ML-r2SCAN+rVV10 gives Pa<sub>2</sub>Se<sub>9</sub> (P-1, #2) an elastic constant (C13) of 17 GPa. ML-r2SCAN meta-GGA predicts that BaYCuO<sub>3</sub> (P2<sub>1</sub>/c, #14) (300 K) has a lattice thermal conductivity of 2.8 W/(m K). ML-r2SCAN meta-GGA predicts that YCo2Cu2IrPt (I4/mmm) has a colour CIELAB (L*) of 81. ML-r2SCAN meta-GGA gives Pa<sub>2</sub>Ni<sub>3</sub>Au<sub>3</sub> (P-62m, #189) a daylight through a 10 nm film of 18 %. ML-r2SCAN meta-GGA gives W<sub>2</sub>Si<sub>3</sub>O<sub>12</sub> (P321, #150) a total infrared intensity of 25319 km/mol. ML-r2SCAN+U predicts that TiNi<sub>2</sub>O<sub>6</sub> (Cm, #8) (300 K) has a lattice thermal conductivity of 20 W/(m K). ML-r2SCAN+U gives Sr<sub>2</sub>NiNbO<sub>6</sub> (I4/m, #87) a log moment slope with log volume of 1.5. ML-r2SCAN shifted to the HSE06 gap predicts that Li<sub>3</sub>V<sub>3</sub>MoO<sub>12</sub> (Cc, #9) has an estimated onset above band gap of 0.09 eV.